Compound	Space group	Theory	Estimated band gap Eg [eV]
La3InGeTe7	P63	ML-DFT-r2SCAN	1.1